Surrogate-model predictions

Calculations on the orthorhombic InS(010)/rhombohedral CdCl2(0001) interface with ML-estimated r2SCAN+rVV10 yield an ideal work of separation of 0.2 J/m^2.

With ML-estimated r2SCAN+rVV10, we obtain for the cubic AuZn(100)/monoclinic As2S3(010) interface (remark: this method failed a lab check: work of separation) an ideal work of separation of 0.7 J/m^2.

With ML-estimated r2SCAN+rVV10, we obtain for the cubic Ni(111)/rhombohedral Sr2NBr(0001) interface (remark: this method failed a lab check: work of separation) an ideal work of separation of 0.5 J/m^2.

With ML-estimated r2SCAN+rVV10, we obtain for the tetragonal ScPO4(100)/cubic K2PdCl6(111) interface an ideal work of separation of 0.5 J/m^2.

With ML-estimated r2SCAN+rVV10, we obtain for the hexagonal Pd2Ge(11-21)/orthorhombic RuAl2(111) interface (remark: this method failed a lab check: work of separation) an ideal work of separation of 2.9 J/m^2.

With ML-estimated r2SCAN+rVV10, we obtain for the tetragonal Mo2N(001)/cubic ZnGa2O4(100) interface (remark: this method failed a lab check: work of separation) an ideal work of separation of 2.5 J/m^2.

Calculations on the cubic ZnTe(110)/orthorhombic Ag2O3(010) interface with ML-estimated r2SCAN+rVV10 yield an ideal work of separation of 2.6 J/m^2.

With ML-estimated r2SCAN+rVV10, we obtain for R-3m Bi(01-15) on R-3m Sb(0001) an ideal work of separation of 0.3 J/m^2.

With ML-estimated r2SCAN+rVV10, we obtain for the hexagonal YCu5(0001)/orthorhombic NaAlF4(010) interface (remark: this method failed a lab check: work of separation) an ideal work of separation of 0.4 J/m^2.

With ML-estimated r2SCAN+rVV10, we obtain for P63/mmc C(0001) on I4/mcm Zr2Si(101) an ideal work of separation of 1.1 J/m^2.

Calculations on the orthorhombic W2C(111)/cubic ZrC(100) interface with ML-estimated r2SCAN+rVV10 yield an ideal work of separation of 3.4 J/m^2.

With ML-estimated r2SCAN+rVV10, we obtain for the hexagonal YGa2(10-11)/orthorhombic Cr3C2(001) interface an ideal work of separation of 3.4 J/m^2.

Calculations on the orthorhombic ZrGe(110)/cubic HfW2(100) interface with ML-estimated r2SCAN+rVV10 yield an ideal work of separation of 4.1 J/m^2.

With ML-estimated r2SCAN+rVV10, we obtain for Fm-3m PrH2(111) on I4/mcm Ta2Si(112) an ideal work of separation of 2.4 J/m^2.

With ML-estimated r2SCAN+rVV10, we obtain for Pnna SnWO4(010) on R-3m RbTbS2(10-14) an ideal work of separation of 0.3 J/m^2.

Calculations on Fd-3m C(110) on C2/c GdNbO4(010) with ML-estimated r2SCAN+rVV10 yield an ideal work of separation of 1.2 J/m^2.

With ML-estimated r2SCAN+rVV10, we obtain for the hexagonal Cr2AlC(10-10)/hexagonal Hf(10-11) interface an ideal work of separation of 3.4 J/m^2.

Calculations on Im-3m Fe(110) on Pbam Pb3O4(100) with ML-estimated r2SCAN+rVV10 (remark: this method failed a lab check: work of separation) yield an ideal work of separation of 3 J/m^2.

With ML-estimated r2SCAN+rVV10, we obtain for I-4 Ni3P(110) on P6/mmm VB2(10-12) an ideal work of separation of 3.7 J/m^2.

With ML-estimated r2SCAN+rVV10, we obtain for Ce(111) on ZrO2(111) (baddeleyite structure) (remark: this method failed a lab check: a work of adhesion's change between two substrates) an ideal work of separation of 1.8 J/m^2.

Calculations on the tetragonal CoPt(001)/rhombohedral NiS(02-21) interface with ML-estimated r2SCAN+rVV10 yield an ideal work of separation of 3.2 J/m^2.

Calculations on the cubic NdTe(100)/cubic Ge(100) interface with ML-estimated r2SCAN+rVV10 (remark: this method failed a lab check: work of separation) yield an ideal work of separation of 1.2 J/m^2.

Calculations on the hexagonal NbSe2(0001)/hexagonal Ti(10-11) interface with ML-estimated r2SCAN+rVV10 yield an ideal work of separation of 3 J/m^2.

Calculations on the cubic Fe(110)/trigonal CaZn2P2(10-11) interface with ML-estimated r2SCAN+rVV10 (remark: this method failed a lab check: work of separation) yield an ideal work of separation of 2.2 J/m^2.

Calculations on the cubic InTe(111)/hexagonal Pt2Si3(0001) interface with ML-estimated r2SCAN+rVV10 yield an ideal work of separation of 1.5 J/m^2.

Calculations on P-3m1 PtSe2(0001) on R-3 BaSnF6(01-12) with ML-estimated r2SCAN+rVV10 (remark: this method failed a lab check: work of separation) yield an ideal work of separation of 0.2 J/m^2.

Calculations on the hexagonal LiPd(0001)/tetragonal MnIr(110) interface with ML-estimated r2SCAN+rVV10 yield an ideal work of separation of 3.7 J/m^2.

With ML-estimated r2SCAN+rVV10, we obtain for the cubic Mo3Ga(100)/orthorhombic HfGe2(010) interface an ideal work of separation of 3.5 J/m^2.

With ML-estimated r2SCAN+rVV10, we obtain for the orthorhombic MoP2(111)/tetragonal Bi2O2Se(101) interface (remark: this method failed a lab check: work of separation) an ideal work of separation of 0.8 J/m^2.

Calculations on the cubic ScRh3(111)/monoclinic In2Si2O7(110) interface with ML-estimated r2SCAN+rVV10 (remark: this method failed a lab check: work of separation) yield an ideal work of separation of 2 J/m^2.

Calculations on the trigonal Ge3N4(10-10)/orthorhombic ScAlN2(010) [wurtzite (10-10)] interface with ML-estimated r2SCAN+rVV10 yield an ideal work of separation of 2.9 J/m^2.

With ML-estimated r2SCAN+rVV10, we obtain for the cubic Cu(111)/tetragonal NbGa3(112) interface an ideal work of separation of 2.9 J/m^2.